These calculated values have been blurred a little, so none is exact.

Going by approximate r2SCAN (VASP, relaxed, force limit: 0.01), the ΔΦ_Bn for As-doped a-Ti0.50Si0.50/Si contact sample 11 (dopant on Si site 1, layer 1, coordination: 3 Ti + 3 Si) should be -0.1 eV.
With the approximate r2SCAN functional, the [0 0 1] migration barrier for migration of the Ti interstitial in β-gallium oxide (2+ charge state) (remark: In r2SCAN a form with the displaced host atom further from the guest, or the host further rearranged, lies up to 0.2 eV below the lowest compact form; In r2SCAN, at the highest saddle, a mostly filled level lies 0.21 eV above the host's conduction edge, so with that method's gap the defect may not hold this charge there; The program warned of excitonic_instability at the lowest form or on the highest hop, so an electronic state may not be the lowest; At the highest saddle the closed shell isn't the lowest electronic state) works out to 1.42 eV.
We consider the junction between In0.75Al0.25As0.875Sb0.125 and AlxGa1−xSb (x = 0.125), (001) orientation, at the in-plane lattice constant of GaSb, for which the approximate HSE06 + SOC CBO (second layer − the first layer) is 0.7 eV.
If you need the transition level ε(+/0) measured from the VBM for Ga on Hf's site next to Si on Hf's site in HfZrO4 (Pc, an ordered alloy) (remark: the host may rearrange around Ga_Hf–Si_Hf(+1)), approximate r2SCAN gives about 0.8 eV.
The table lists the approximate HSE06 metastable transition level ε(-/2-) measured down from the CBM for a native O interstitial paired with a Ge atom occupying an Y lattice site (O_i–Ge_Y) in cubic yttrium oxide (#206) (remark: Ge_Y–O_i(-1) is lower with its parts further apart) as about 1.78 eV.
For the transition level ε(0/2-) measured down from the CBM of a H interstitial paired with a F atom occupying an O lattice site (H_i–F_O) in disilicon dinitride oxide (Si2N2O) (#36) (remark: the host may rearrange around F_O–H_i(0)), approximate HSE06 yields 1.20 eV.
For diffusion of the Sc_Ga-V_Ga complex in gallium phosphide (GaP) (3- charge state), the peak energy of the highest guest-atom jump at the approximate r2SCAN level of theory is about 0.55 eV.
With exchange and correlation described by approximate r2SCAN, the 3D migration energy E_m (upper bound) for F migration by the interstitial mechanism in GeO2 (P42/mnm, rutile, charge -1) is 1.9 eV.
If approximate PBE0 is used for an Al atom occupying a Si lattice site paired with an Al atom occupying a Si lattice site (Al_Si–Al_Si) in beta-silicon nitride, the resulting complex binding energy (Al_Si[0] + Al_Si[0] → (Al_Si–Al_Si)[0], positive = bound) is 0.03 eV.
For a Nb atom occupying a Hf lattice site paired with a La atom occupying a Hf lattice site (Nb_Hf–La_Hf) in monoclinic hafnium oxide (#14), we find the approximate HSE06 transition level ε(0/-) measured from the VBM to be about 4.79 eV.
For reference, the approximate HSE06 metastable transition level ε(3+/2+) measured down from the CBM for a S atom occupying an O lattice site paired with a Cl atom occupying an O lattice site (S_O–Cl_O) in monoclinic gallium oxide is about 3.03 eV.
